Predictions of a model fitted to DFT for possibly hypothetical materials:

When a Ti vacancy (V_Ti) in CsTiReN4 [R-3m, #166] is calculated with ML-hybrid DFT (HSE06) (remark: further charges may be stable), the (+/0) donor level above the valence band is 1.4 eV.

When a Ca self-interstitial (Ca_i) in MgCa7Se8 [F-43m, #216] is calculated with ML-hybrid DFT (HSE06) (remark: further charges may be stable), the (+/0) donor level above the valence band is 3.5 eV.